A machine-learned model estimated all of the following values to approximate the stated functional; they are not calculations or measurements. Some random noise has been added.

The relaxed work of adhesion that ML-r2SCAN+rVV10 assigns to the TiN(001)/V2C(110) (ζ-Fe2N type) stack with S at a coverage of 0.33 ML between the layers (remark: this method has passed no lab check, and failed one on pairs that react) is about 1.1 J m-2.
ML-r2SCAN+rVV10 puts the work of separation (relaxed, with the impurity staying on whichever surface gives the lower energy) for Cu(111) deposited over Cl at 12.0 atoms per nm² on Nb-ended NbB2(0001) (aluminium diboride type) (remark: this method has passed no lab check, and failed one on pairs that react) at about 0.55 J m-2.
System: Cr(110)/TiB(101) (FeB type) with 0.42 ML of B between film and substrate (remark: not checked against measurements); functional: ML-r2SCAN; interfacial work of separation: 4.8 J m-2.
This section concerns the Ag(111)/PdCoO2(01-12) (delafossite type) boundary decorated with Si at 0.17 monolayer coverage (remark: this method has passed no lab check, and failed one on pairs that react), whose relaxed interfacial work of separation in ML-r2SCAN+rVV10 is 1.8 J m-2.
System: the Ag(111)/LaGaO3(010) (orthorhombic perovskite type) boundary decorated with 14.4 atoms of Mg per square nanometre (remark: this method failed a lab check: a work of adhesion's change between two substrates); functional: ML-r2SCAN+rVV10; interfacial work of separation: 2.0 J m-2.
Entry for a film of Al(111) on Zr-ended ZrB2(0001) (aluminium diboride type) with 1.3e15 N atoms per square centimetre at the interface (remark: this method has passed no lab check, and failed one on pairs that react): ML-r2SCAN+rVV10 work of separation (relaxed, with the impurity staying on whichever surface gives the lower energy) = about 3.2 J m-2.
What does ML-r2SCAN+rVV10 give for the work of separation (relaxed separated slabs minus the joined interface, per unit area, with the impurity on its preferred side) of Sb(0001) bonded to La2O3(0001) (A-type sesquioxide type) with O at 3.3 atoms per nm² in between (remark: this method failed a lab check: a work of adhesion's change between two substrates)? about 0.5 J m-2.
Checked the ML-r2SCAN work of separation (relaxed separated slabs minus the joined interface, per unit area, with the impurity on its preferred side) for Pt(111) bonded to RuO2(110) (rutile type) with 0.92 ML of C in between (remark: not checked against measurements) and got 1.7 J m-2.
What does ML-r2SCAN+rVV10 give for the relaxed work of separation of an overlayer of In(101) on ZrSi2(001) (C49 type) with 1.3e15 atoms/cm² of Cl at the buried interface (remark: this method has passed no lab check, and failed one on pairs that react)? about 0.9 J m-2.
Result for Ag(111) on Pd2Si(10-11) (Fe2P type) with an amount of C equivalent to 0.92 ML between them (remark: not checked against measurements), ML-r2SCAN level, relaxed separation energy per unit area: 0.86 J m-2.
Modelling the Sb(0001)/Mo-ended Mo3Si(001) (A15 type) interface after the addition of 7.4e14 O atoms per square centimetre (remark: this method has passed no lab check, and failed one on pairs that react) with ML-r2SCAN+rVV10, one finds that the relaxed film-substrate work of separation is 0.96 J m-2.
Within ML-r2SCAN+rVV10, the relaxed separation work for Cu(111)/Al-ended Nb2AlC(0001) (211 MAX type) with N at 5.3 atoms per nm² between film and substrate (remark: this method has passed no lab check, and failed one on pairs that react) comes to 2.5 J m-2.
For reference, the ML-r2SCAN interfacial work of separation (both surfaces relaxed, impurity retained by the one that binds it more strongly) for the Sr(001)/TiC(001) (rock salt type) interface after the addition of N at 2.00 monolayer coverage (remark: not checked against measurements) is about 1.3 J m-2.
We consider the interface between Sn(100) and Hf-ended SrHfO3(101) (orthorhombic perovskite type) containing B at a dose of 1.4e15 cm^-2 (remark: not checked against measurements), for which the ML-r2SCAN relaxed adhesion energy (work per area to split the interface, minimized over which surface keeps the impurity) is about 0.7 J m-2.
The ML-r2SCAN functional places the impurity-modified work of separation for Ag(111) on Pd2Si(11-21) (Fe2P type) with N at a dose of 7.5e14 cm^-2 between them (remark: not checked against measurements) at about 0.8 J m-2.
Next is the Ag(001)/Al2O3(0001) (corundum structure) interface with C impurities at 5.1e14 cm⁻² (remark: this method failed a lab check: a work of adhesion's change between two substrates), where ML-r2SCAN+rVV10 puts the work of separation after relaxation at about 0.7 J m-2.
